Surrogate-model predictions

At the estimated r2SCAN+rVV10 level, γ-Bi<sub>2</sub>MoO<sub>6</sub> (120) on an orthorhombic PbO (100) substrate shows a work of separation of 0.4 J/m².

At the estimated r2SCAN+rVV10 level, hexagonal Ru (10-10) on a TiO<sub>2</sub> (110) (P4<sub>2</sub>/mnm) substrate (remark: this method failed a lab check: work of separation) shows a work of separation of 1.44 J/m².

At the estimated r2SCAN+rVV10 level, cubic Pd<sub>13</sub>Te<sub>3</sub> (111) on a fcc Ag (111) substrate shows a work of separation of 2.41 J/m².

At the estimated r2SCAN+rVV10 level, LaScO<sub>3</sub> (010) (orthorhombic perovskite structure) covered by Y (0001) (remark: this method failed a lab check: a work of adhesion's change between two substrates) shows a work of separation of 2.31 J/m².

According to estimated r2SCAN+rVV10, cubic LuMg (110) on a β-PbF<sub>2</sub> (111) substrate (remark: this method failed a lab check: work of separation) has a work of separation of 2.24 J/m².

At the estimated r2SCAN+rVV10 level, C2/c Ta6S(100) on Fm-3m HfO2(110) (remark: this method failed a lab check: work of separation) shows a work of separation of 2.01 J/m².

According to estimated r2SCAN+rVV10, hexagonal La (0001) on an orthorhombic Nb<sub>2</sub>B<sub>3</sub> (111) substrate has a work of separation of 3.05 J/m².

According to estimated r2SCAN+rVV10, hexagonal Nb<sub>4</sub>AlC<sub>3</sub> (0001) on a cubic LiCl (100) substrate (remark: this method failed a lab check: work of separation) has a work of separation of 0.44 J/m².

At the estimated r2SCAN+rVV10 level, fcc Au (100) on a rhombohedral Ba<sub>3</sub>As<sub>2</sub>O<sub>8</sub> (0001) substrate (remark: this method failed a lab check: work of separation) shows a work of separation of 0.48 J/m².

At the estimated r2SCAN+rVV10 level, cubic CaO (100) on a tetragonal WO<sub>3</sub> (001) substrate shows a work of separation of 0.41 J/m².

According to estimated r2SCAN+rVV10, cubic VH<sub>2</sub> (110) on a tetragonal Sn (100) substrate has a work of separation of 1.5 J/m².

According to estimated r2SCAN+rVV10, trigonal Ta<sub>2</sub>C (0001) on a hexagonal ZnO (10-10) substrate (remark: this method failed a lab check: work of separation) has a work of separation of 3.37 J/m².